{"compound": "amorphous Si0.8Ta0.11Mg0.09O1.965", "method": "an ML model of a learned potential", "density [g/cm³]": 2.81}
{"compound": "glassy Si₂₅As₂₁Sb₁₁Te₃₂Se₁₁", "method": "an ML model of a learned potential", "density [g/cm³]": 4.52}
{"compound": "amorphous Ta0.35Si0.33Al0.32O2.015", "method": "an ML model of a learned potential", "density [g/cm³]": 4.18}
{"compound": "amorphous Ge0.44Si0.08Se0.48", "method": "an ML model of a learned potential", "density [g/cm³]": 4.40}
{"compound": "amorphous Mg0.5Si0.38Sc0.07Ti0.05O1.465", "method": "an ML model of a learned potential", "density [g/cm³]": 2.81}
{"compound": "amorphous GeAlOxNy (Ge:Al = 94:6, O:N = 71:29)", "method": "an ML model of a learned potential", "density [g/cm³]": 3.72}
{"compound": "amorphous SiLaAlOxNy (Si:La:Al = 76:13:11, O:N = 60:40)", "method": "an ML model of a learned potential", "density [g/cm³]": 3.30}
{"compound": "amorphous Ga8As10Se68S14", "method": "an ML model of a learned potential", "density [g/cm³]": 3.95}
{"compound": "amorphous Ge13Si13Sb11Se42S21", "method": "an ML model of a learned potential", "density [g/cm³]": 3.62}
{"compound": "amorphous Ge56Si9Te28Se7", "method": "an ML model of a learned potential", "density [g/cm³]": 4.87}
{"compound": "amorphous AlSiLaOxNy (Al:Si:La = 62:26:12, O:N = 63:37)", "method": "an ML model of a learned potential", "density [g/cm³]": 3.52}
{"compound": "amorphous SiYOxNy (Si:Y = 54:46, O:N = 72:28)", "method": "an ML model of a learned potential", "density [g/cm³]": 3.97}
{"compound": "amorphous La0.53Si0.47O1.735", "method": "an ML model of a learned potential", "density [g/cm³]": 4.70}
{"compound": "amorphous La0.36Si0.33Ta0.31O1.975", "method": "an ML model of a learned potential", "density [g/cm³]": 5.61}
{"compound": "amorphous Si0.5La0.44Ti0.06O1.78", "method": "an ML model of a learned potential", "density [g/cm³]": 4.33}
{"compound": "amorphous Si0.17Se0.75S0.08", "method": "an ML model of a learned potential", "density [g/cm³]": 3.41}
{"compound": "amorphous Ge0.14As0.74Te0.12", "method": "an ML model of a learned potential", "density [g/cm³]": 4.81}
{"compound": "amorphous Si75Al25 oxide", "method": "an ML model of a learned potential", "density [g/cm³]": 2.28}
{"compound": "amorphous Si0.44Al0.31Sr0.17Ti0.08O1.675", "method": "an ML model of a learned potential", "density [g/cm³]": 2.86}
{"compound": "amorphous Si0.09Sb0.08S0.83", "method": "an ML model of a learned potential", "density [g/cm³]": 2.27}
{"compound": "amorphous Ge37Sb7Te34S22", "method": "an ML model of a learned potential", "density [g/cm³]": 4.76}
{"compound": "amorphous Si57Sr43 oxynitride with 40% N", "method": "an ML model of a learned potential", "density [g/cm³]": 3.61}
{"compound": "amorphous Si9Ge7Te84", "method": "an ML model of a learned potential", "density [g/cm³]": 5.26}
{"compound": "amorphous MgYOxNy (Mg:Y = 68:32, O:N = 88:12)", "method": "an ML model of a learned potential", "density [g/cm³]": 3.78}